Output of a DFT surrogate for known or invented materials (not first-principles results).

Task: estimate the ML-r2SCAN+rVV10 result for amorphous (In2O3)0.389(SnO2)0.403(ZnO)0.208 (remark: a learned potential made the glass).
Answer: elastic modulus 112 GPa

Q: What does an ML model of a learned potential give for amorphous 62.9MgO·25.8Al2O3·11.3SiO2?
A: The ρ is 2.84 g/cc.

Task: estimate the ML-r2SCAN with hybrid band edges result for amorphous Y0.9Sc0.1O1.5 on Si (remark: a learned potential made the glass; this method failed a lab check).
Answer: electron barrier height 1.64 eV

Task: estimate the ML-r2SCAN+rVV10 result for Fm-3m LaSe(100) on R-3c LaAlO3(11-20) (remark: this method failed a lab check).
Answer: work of separation 1.06 J/m²

Task: estimate the ML-hybrid DFT (HSE06) result for amorphous Ge30As15S55 (remark: a learned potential made the glass).
Answer: estimated Eg excluding tail states 2.51 eV

Task: estimate the ML-DFT (r2SCAN) result for the amorphous HfO2/crystalline TiYN2 interface (remark: a learned potential made the glass; this method failed a lab check).
Answer: effective work function 3.45 eV

Q: What does ML-DFT (r2SCAN) give for the (113) CuNSi2 surface (No. 129)?
A: The work function Φ is 4.54 eV.

Q: What does ML-DFT (r2SCAN) give for the interchange of one Pd atom and one Ge atom in GePd3 (No. 82) (charge: 0)?
A: The E_f (close antisite pair) is 1.88 eV.

Q: What does ML-DFT (r2SCAN) give for CaYIn6H4 (P-6m2)?
A: The estimated VBM–CBM gap is 0.00 eV.

Task: estimate the ML-HSE06 + spin-orbit coupling result for AlP0.5Sb0.5/GaAs0.125Sb0.875 on InP(001) (remark: this method failed a lab check).
Answer: conduction-band edge of the second layer above that of the first layer 0.20 eV

Task: estimate the ML-DFT (r2SCAN) result for the (110) Cu2MgPd surface (No. 63).
Answer: surface energy γ 1.36 J/m²

Task: estimate the ML-HSE06 + spin-orbit coupling result for In0.4375Ga0.5625As0.9375P0.0625/GaSb0.625As0.375 grown on InP(001) (remark: this method failed a lab check).
Answer: conduction-band edge of the second layer above that of the first layer 0.48 eV